C14H16Cs2F6N6O8Te2 (space group #12); ML-r²SCAN+rVV10 (remark: without LO-TO splitting); highest phonon wavenumber at q = 0 (without LO–TO splitting) 3546 cm⁻¹